Machine-learning estimates, not calculations

1. 4H-carborundum, pair made of a Mo dopant on a Si site and a Sc dopant on a Si site (Mo_Si–Sc_Si): ML-predicted hybrid DFT (HSE06) binding energy (positive if they attract) (between neutral defects) 1.76 eV